A fitted model's guesses (not simulated directly):

ML-DFT-r2SCAN predicts that Sc3Al4Si2 (C2) has a longitudinal sound speed of 7.5 km/s.
ML-r2SCAN, of the electrons alone, at long wavelengths gives HfGe2O6 (C2) a birefringence of 0.05.